Q: What does ML-HSE06 + SOC give for In$_{0.625}$Ga$_{0.375}$As/In$_{0.75}$Al$_{0.25}$P, coherently strained to (001)-oriented GaAs$_{0.75}$P$_{0.25}$?
A: The estimated bandgap of the second layer is 1.96 eV.

Task: estimate the ML-HSE06 + SOC result for GaSb/In0.25Ga0.75As0.8125Sb0.1875 on InP(110).
Answer: estimated bandgap of the second layer 0.491 eV

Q: What does ML-HSE06 + SOC give for AlAs/Zn$_{0.0625}$Cd$_{0.3125}$Mg$_{0.625}$Se, coherently strained to (001)-oriented GaAs?
A: The estimated bandgap of the second layer is 2.50 eV.

Q: What does ML-HSE06 + SOC give for Ge$_{0.90625}$Sn$_{0.09375}$/Si$_{0.15625}$Ge$_{0.84375}$, coherently strained to (001)-oriented Si$_{0.75}$Ge$_{0.25}$?
A: The estimated bandgap of the second layer is 0.66 eV.

Task: estimate the ML-HSE06 + SOC result for In$_{0.3125}$Ga$_{0.6875}$P/In$_{0.4375}$Ga$_{0.5625}$As$_{0.9375}$P$_{0.0625}$, coherently strained to (001)-oriented GaAs.
Answer: estimated bandgap of the second layer 0.86 eV

Task: estimate the ML-HSE06 + SOC result for In$_{0.0625}$Al$_{0.9375}$N/InN, coherently strained to (0001)-oriented ZnO.
Answer: estimated bandgap of the second layer 0.76 eV

Task: estimate the ML-HSE06 + SOC result for Zn$_{0.8125}$Cd$_{0.1875}$S$_{0.125}$Te$_{0.875}$/Cd$_{0.3125}$Mg$_{0.6875}$Se, coherently strained to (001)-oriented ZnTe.
Answer: estimated bandgap of the second layer 2.63 eV

Q: What does ML-HSE06 + SOC give for In$_{0.625}$Al$_{0.0625}$Ga$_{0.3125}$As$_{0.625}$P$_{0.375}$/In$_{0.375}$Ga$_{0.625}$As, coherently strained to (001)-oriented GaAs?
A: The estimated bandgap of the second layer is 0.81 eV.

Task: estimate the ML-HSE06 + SOC result for In$_{0.5}$Al$_{0.5}$As/Cd$_{0.8125}$Mg$_{0.1875}$S$_{0.875}$Te$_{0.125}$, coherently strained to (001)-oriented InP.
Answer: estimated bandgap of the second layer 1.94 eV

Task: estimate the ML-HSE06 + SOC result for In0.0625Al0.9375As0.4375P0.5625/In0.3125Al0.6875P on InP(001).
Answer: estimated bandgap of the second layer 1.67 eV

Task: estimate the ML-HSE06 + SOC result for Hg$_{0.6875}$Mg$_{0.3125}$Se$_{0.1875}$Te$_{0.8125}$/CdS$_{0.125}$Se$_{0.25}$Te$_{0.625}$, coherently strained to (001)-oriented CdTe.
Answer: estimated bandgap of the second layer 1.04 eV

Task: estimate the ML-HSE06 + SOC result for In0.125Al0.625Ga0.25As0.4375P0.5625/AlAs0.8125Sb0.1875 on In0.375Al0.625As(001).
Answer: estimated bandgap of the second layer 1.58 eV

Task: estimate the ML-HSE06 + SOC result for In$_{0.125}$Ga$_{0.875}$N/AlN, coherently strained to (10−10)-oriented Al$_{0.4375}$Ga$_{0.5625}$N.
Answer: estimated bandgap of the second layer 5.38 eV

Task: estimate the ML-HSE06 + SOC result for In$_{0.6875}$Ga$_{0.3125}$As$_{0.25}$P$_{0.75}$/AlAs$_{0.125}$P$_{0.375}$Sb$_{0.5}$, coherently strained to (001)-oriented InP.
Answer: estimated bandgap of the second layer 1.42 eV

Q: What does ML-HSE06 + SOC give for In$_{0.6875}$Ga$_{0.3125}$As/In$_{0.3125}$Al$_{0.1875}$Ga$_{0.5}$As$_{0.75}$Sb$_{0.25}$, coherently strained to (001)-oriented GaAs$_{0.0625}$Sb$_{0.9375}$?
A: The estimated bandgap of the second layer is 0.479 eV.

Task: estimate the ML-HSE06 + SOC result for In$_{0.6875}$Al$_{0.3125}$As/Si$_{0.40625}$Ge$_{0.59375}$, coherently strained to (001)-oriented InP.
Answer: estimated bandgap of the second layer 0.399 eV

Q: What does ML-HSE06 + SOC give for In$_{0.125}$Al$_{0.875}$P/Ge, coherently strained to (001)-oriented GaAs?
A: The estimated bandgap of the second layer is 0.73 eV.

Q: What does ML-HSE06 + SOC give for In$_{0.4375}$Al$_{0.5625}$As$_{0.75}$Sb$_{0.25}$/AlAs$_{0.25}$Sb$_{0.75}$, coherently strained to (001)-oriented GaAs?
A: The estimated bandgap of the second layer is 0.88 eV.

Task: estimate the ML-HSE06 + SOC result for In$_{0.25}$Ga$_{0.75}$As/In$_{0.5625}$Al$_{0.0625}$Ga$_{0.375}$As, coherently strained to (001)-oriented In$_{0.375}$Al$_{0.625}$As.
Answer: estimated bandgap of the second layer 0.71 eV

Task: estimate the ML-HSE06 + SOC result for Al$_{0.5625}$Ga$_{0.4375}$As/Al$_{0.875}$Ga$_{0.125}$As$_{0.125}$P$_{0.875}$, coherently strained to (001)-oriented GaAs.
Answer: estimated bandgap of the second layer 1.85 eV

Task: estimate the ML-HSE06 + SOC result for In0.5Ga0.5As0.9375P0.0625/Hg0.6875Zn0.3125Te on GaSb(001).
Answer: estimated bandgap of the second layer 0.268 eV

Q: What does ML-HSE06 + SOC give for Al$_{0.125}$Ga$_{0.875}$As/In$_{0.125}$Al$_{0.1875}$Ga$_{0.6875}$As, coherently strained to (110)-oriented Ge?
A: The estimated bandgap of the second layer is 1.40 eV.

Task: estimate the ML-HSE06 + SOC result for Si$_{0.71875}$Ge$_{0.28125}$/Si$_{0.46875}$Ge$_{0.53125}$, coherently strained to (001)-oriented Si$_{0.5}$Ge$_{0.5}$.
Answer: estimated bandgap of the second layer 0.96 eV

Q: What does ML-HSE06 + SOC give for In$_{0.75}$Ga$_{0.25}$As$_{0.8125}$P$_{0.1875}$/In$_{0.5}$Al$_{0.375}$Ga$_{0.125}$As, coherently strained to (001)-oriented InP?
A: The estimated bandgap of the second layer is 1.19 eV.